Output of a DFT surrogate for real and hypothetical materials (not calculations).

ML-r2SCAN+rVV10 with HSE06 band edges run on Fd-3m MgAl2O4(110) on R3c BiFeO3(11-20) finished: valence band offset ΔEv (positive if lower in BiFeO3) = -1.12 eV
ML-r2SCAN+rVV10 with HSE06 band edges run on P42/mnm TiO2(110) on C2/c Bi2Se3O10(100) finished: valence band offset ΔEv (positive if lower in Bi2Se3O10) = 0.66 eV
ML-r2SCAN+rVV10 with HSE06 band edges run on F-43m aluminum arsenide (110)/Fm-3m thorium dioxide (111) interface finished: valence band offset ΔEv (positive if lower in ThO2) = 3.15 eV
ML-r2SCAN+rVV10 with HSE06 band edges run on Fm-3m CaSe(100) on P-4m2 AlGaAs2(001) [zincblende (100)] finished: valence band offset ΔEv (positive if lower in AlGaAs2) = -1.13 eV